Estimates for ideal, clean interfaces

triiron aluminide (110) with a Zr₃Al₃C₅(0001) overlayer by ML-r2SCAN+rVV10 => interface separation energy 3 J m⁻²
calcium zirconate (010) with a molybdenum mononitride (101̄0) overlayer by ML-r2SCAN+rVV10 (remark: this method failed a lab check: work of separation) => interface separation energy 2.63 J m⁻²
cubic zinc sulfide (110) with a cadmium metaarsenate (101̄1) overlayer by ML-r2SCAN+rVV10 => interface separation energy 0.31 J m⁻²
I4/mmm SrGa4(112) on P-31m Ta2N(0001) by ML-r2SCAN+rVV10 => interface separation energy 3.14 J m⁻²
chromium dioxide (100) with a thorium monoselenide (100) overlayer by ML-r2SCAN+rVV10 => interface separation energy 3.21 J m⁻²
P4/mmm FePt(100) on Cmcm BaZnOS(110) by ML-r2SCAN+rVV10 (remark: this method failed a lab check: work of separation) => interface separation energy 1.87 J m⁻²
beryllium telluride (110) with a molybdenum(111) overlayer by ML-r2SCAN+rVV10 (remark: this method failed a lab check: work of separation) => interface separation energy 2.29 J m⁻²
lithium bromide (110) with a titanium trialuminide (112) overlayer by ML-r2SCAN+rVV10 (remark: this method failed a lab check: work of separation) => interface separation energy 0.44 J m⁻²
TiAl(101) on LaScO3(010) (orthorhombic perovskite structure) by ML-r2SCAN+rVV10 (remark: this method failed a lab check: a work of adhesion's change between two substrates) => work of interfacial separation per unit area 1.76 J m⁻²
P-3m1 Ti2O(01-11) on Im-3m Fe(100) by ML-r2SCAN+rVV10 => interface separation energy 4.28 J m⁻²
indium(101)/corundum-type indium oxide (112̄0) by ML-r2SCAN+rVV10 (remark: this method failed a lab check: a work of adhesion's change between two substrates) => work of interfacial separation per unit area 1.04 J m⁻²
CaGeN₂(001) with a strontium(0001) overlayer by ML-r2SCAN+rVV10 (remark: this method failed a lab check: work of separation) => interface separation energy 1.89 J m⁻²
P4/mmm NbIr(110) on Cmcm BaPd(010) by ML-r2SCAN+rVV10 => interface separation energy 1.97 J m⁻²
silver indium sulfide (110) with a ruthenium diboride (110) overlayer by ML-r2SCAN+rVV10 (remark: this method failed a lab check: work of separation) => interface separation energy 1.64 J m⁻²
silica(110) (I4̄2d) with a LaPt₂(100) overlayer by ML-r2SCAN+rVV10 (remark: this method failed a lab check: work of separation) => interface separation energy 2.7 J m⁻²
HfIr₃(111) with a ZrRh₃(100) overlayer by ML-r2SCAN+rVV10 => interface separation energy 4.85 J m⁻²